compound; symmetry; case; theory; remark; result
β-Al1.25Ga0.75O3/β-Al1.5In0.25Ga0.25O3 on β-Al1.25In0.25Ga0.5O3(−201); -; -; an ML model of a dielectric-dependent hybrid + spin-orbit coupling; this method failed a lab check; valence band offset E_v(β-Al1.25Ga0.75O3) − E_v(β-Al1.5In0.25Ga0.25O3) -0.15 eV
Pbcn Mo2C(101) on P41212 SiO2(101); -; -; ML-r²SCAN+rVV10 with HSE06 band edges; this method failed a lab check; Schottky barrier to the conduction band 2.93 eV
TiFeCoGe; F-43m; neutral Ge-site vacancy, germanium-rich environment; ML-r²SCAN; -; E_form 2.41 eV
ordered La2Se1.5S1.5; R3m; Se-site vacancy; ML-r²SCAN+rVV10 with HSE06 band edges; further charges may be stable; charge-state transition level (1+/0) referenced to the VBM 2.41 eV
Cs2TiAs2O6; P-1; -; ML-r²SCAN; -; hole effective mass 4.2 m_e
amorphous HfSiO4 with a crystalline Mo3HfN4 metal gate, with 7 interfacial O atoms per nm²; -; -; ML-r²SCAN; a learned potential made the glass; work of adhesion W_ad for rigid separation 2.43 J/m²
Al0.61Sr0.27Si0.12O1.425 glass; -; -; ML-r²SCAN+rVV10; a learned potential made the glass; E-modulus 88 GPa
Ni2CrO5; Pbcn; -; ML-r²SCAN+U; -; ΔH_f -1.37 eV/atom
CsRbSiSeS2; C2/m; -; ML-r²SCAN; -; electronic dielectric permittivity ε_el (r2SCAN meta-GGA) 3.36
Zr4Co3C3O7 (111); Pmmm; -; ML-r²SCAN; -; surface energy 1.21 J/m²
Ba2CdGePF7; P1; -; ML-HSE06; -; predicted band-gap energy 2.54 eV
Ti0.71Si0.29O2 glass; -; -; an ML model of a learned potential; -; density 3.52 g cm⁻³
Er8Zn4Ga9Ge3; Fmmm; -; ML-PBEsol; -; bulk modulus K 85 GPa
ZnTaAsO6 (10-12); P-31c; from the bulk band edges; ML-HSE06; -; VBM depth below vacuum 8.93 eV
Ba2Gd2Ge4O13; C2/c; -; ML-HSE06; -; predicted band-gap energy 5.43 eV
ZrCo2 deposited on Si(110); -; -; ML-r²SCAN with HSE06 band edges; this method failed a lab check; Schottky barrier to the conduction band 0.40 eV
Mg(0001)/MgAl2O4(001) (spinel type); -; -; ML-r²SCAN+rVV10; this method failed a lab check; work of interfacial separation per unit area 0.46 J/m²
In2Cr3O12; P213; -; ML-r²SCAN; -; hole effective mass 19.3 m_e
PbHfxGe1−xO3 (x = 0.75)/AgNbO3 heterojunction on NaSbO3(001); -; -; an ML model of a dielectric-dependent hybrid + spin-orbit coupling; this method failed a lab check; valence band offset E_v(PbHf0.75Ge0.25O3) − E_v(AgNbO3) -0.02 eV
K2SiSe5 (110); C2/c; -; ML-r²SCAN; -; ΔE_ads(CO) at the r²SCAN level -0.22 eV
Lu3V2FeCu2Ag2O14; P3m1; -; ML-r²SCAN+U; -; predicted band-gap energy 1.11 eV
PtLa2; Pnnm; (101) surface; ML-PBEsol; -; work function φ 2.79 eV
CaP(10-10) on LaInO3(110); -; -; ML-r²SCAN+rVV10; this method failed a lab check; interface separation energy 1.95 J/m²
Sr2PdBr; P21/m; -; ML-r²SCAN+rVV10, from the Fermi surface; -; average plasma frequency 2.36 eV